These calculated values have been blurred a little, so none is exact

Crystal  Symmetry  Case  Functional  Remark  Result
wurtzite GaN  P63mc  Sc_Ga-V_Ga complex  approximate HSE06  Sc_Ga–v_Ga can rearrange into a lower defect  energy gain upon Sc_Ga(0) + v_Ga(-1) → Sc_Ga–v_Ga(-1) 0.66 eV
polar orthorhombic HfO2  -  complex of C at an O site and a H interstitial  approximate HSE06  -  association energy for C_O(+2) + H_i(+1) → C_O–H_i(+3) 1.13 eV
baddeleyite (ZrO2)  -  Zr vacancy  approximate HSE06  the host may rearrange around v_Zr(0); the host may rearrange around v_Zr(-1); v_Zr can rearrange into a lower defect  0/-1 level relative to the VBM 2.17 eV
silicon  -  phosphorus replacing a silicon atom paired with interstitial oxygen  approximate HSE06  -  equilibrium binding energy at the conduction band's bottom 0.15 eV
3C-SiC  -  vacancy-assisted Te on Si sites (with V_Si) in charge state +1, unpaired electrons: 1  approximate r2SCAN  -  energy barrier for diffusion (excluding formation) (in all three dimensions) 6.28 eV
α-quartz SiO2  -  vacancy of Si next to interstitial Li  approximate HSE06  the atom fills the vacancy; v_Si–Li_i(-3) may not be converged  thermodynamic -2/-3 level above the valence band 5.1 eV
2H-AlN  -  C on N's site next to Li on Al's site  approximate HSE06  C_N–Li_Al(+5) can rearrange into a lower defect; C_N–Li_Al(+5) may not be converged; C_N–Li_Al can rearrange into a lower defect; C_N(+4) may not be converged  binding energy (positive if they attract) (C_N(+4) + Li_Al(+1) → C_N–Li_Al(+5)) 5.53 eV
α-Al2O3  R-3c  Hf at an Al site paired with an O atom at an interstitial site  approximate HSE06  -  transition level for +1/-1 relative to the VBM 3.27 eV